Surrogate-model predictions

α-Al2O3 in R-3c, Zn_Al-O_i pair
functional: estimated HSE06
defect-pair binding energy for Zn_Al(-1) + O_i(-2) → Zn_Al–O_i(-3): -0.52 eV

wurtzite AlN, Br on N's site next to interstitial K
functional: surrogate HSE06
binding energy with pair and constituents neutral: 0.7 eV

monoclinic Ga2O3, C_i interstitial beside the Ga vacancy
functional: ML-estimated HSE06
energy gain upon v_Ga(-2) + C_i(+2) → v_Ga–C_i(0): 4.67 eV

sinoite (Si2N2O), Ni on Si's site next to O on N's site
functional: ML-HSE06
association energy for Ni_Si(-2) + O_N(0) → Ni_Si–O_N(-2): 2.4 eV

ZnTe, interstitial C atom, q = -2, zinc-blende
functional: estimated r2SCAN
hopping barrier for long-range diffusion: 0.77 eV

wurtzite GaN in P63mc, C on N's site next to interstitial Ni
functional: ML-HSE06
binding energy evaluated at mid-gap: 1.04 eV

alpha-quartz SiO2, complex of Cu at a Si site and Zn substituting for Si
functional: surrogate HSE06
fixed-charge binding energy for Cu_Si(-1) + Zn_Si(0) → Cu_Si–Zn_Si(-1): 1.77 eV

4H-SiC, Ag at a C site next to a H atom at an interstitial site
functional: estimated HSE06
pair binding energy for a Fermi level at mid-gap: 2.13 eV

zinc-blende BN, In on B's site next to Sr on B's site
functional: surrogate HSE06
remark: shallow levels aren't counted
thermodynamic +1/0 level above the valence band: 1.28 eV

α-Ge, F_i defect next to the Pd-on-Ge substitution
functional: estimated HSE06
remark: shallow levels aren't counted
transition level above valence band (-1/-2): 0.72 eV

monoclinic HfO2, 1NN complex of a single B atom replacing Hf with Al occupying one Hf site
functional: ML-predicted HSE06
binding energy associated with Al_Hf(0) + B_Hf(+1) → Al_Hf–B_Hf(+1): 1.5 eV

zinc-blende GaP, Sc atom occupying a Ga site paired with a Ga vacancy
functional: ML-estimated HSE06
binding energy of the complex formed via Sc_Ga(0) + v_Ga(-1) → Sc_Ga–v_Ga(-1): 0.23 eV